{"formula": "orthorhombic Ta7 V5", "sg": "Cmmm, #65", "case": "(0 0 1) slab", "xc": "ML-DFT-r2SCAN", "work function [eV]": 4.50}
{"formula": "MnRu6Ge6", "sg": "P6/mmm", "case": "Ru and Mn on each other's sites, charge: 0", "xc": "ML-DFT-r2SCAN", "energy to exchange two nearby atoms [eV]": 1.02}
{"formula": "P21/m TaSe3(001) on F-43m SiC(110)", "xc": "ML-r2SCAN+rVV10", "remark": "this method failed a lab check", "work of separation [J/m²]": 0.90}
{"formula": "Fe2MoRh", "sg": "P4/mmm", "xc": "ML-DFT-r2SCAN", "plasma frequency [eV]": 5.03}
{"formula": "monoclinic As2 O12 P4 Pb3", "sg": "C2/m, #12", "xc": "ML-DFT-HSE06", "predicted band gap [eV]": 4.57}
{"formula": "amorphous Ga-Mg-O (cation ratio Ga:Mg = 90:10)", "xc": "an ML model of a learned potential", "density [g/cm³]": 4.16}
{"formula": "monoclinic Cl1 H13 N2 O1 Si15", "sg": "P2₁, #4", "xc": "ML-r2SCAN+rVV10", "hole mass [m_e]": 2.35}
{"formula": "monoclinic Mg1 O8 Pb1 S2", "sg": "C2/m, #12", "xc": "ML-B3LYP", "predicted band gap [eV]": 6.68}
{"formula": "V₂C(110)–Pb(001) interface", "xc": "ML-r2SCAN+rVV10", "remark": "this method failed a lab check", "work of separation [J/m²]": 2.23}
{"formula": "hexagonal C2 Ti1 Y1", "sg": "P6₃/mmc, #194", "case": "vacancy-mediated yttrium self-diffusion, path: the easiest", "xc": "ML-r2SCAN on a learned potential's paths", "migration barrier [eV]": 1.65}
{"formula": "orthorhombic Cs2 P1 Tl1", "sg": "Imm2, #44", "xc": "ML-r2SCAN and r2SCAN+rVV10", "static permittivity": 11.8}
{"formula": "monoclinic ordered Sr₀.₂₅Ca₀.₇₅GaReO₆", "sg": "P2₁, #4", "case": "(0 1 1) slab", "xc": "ML-DFT-r2SCAN", "ionization energy [eV]": 6.73}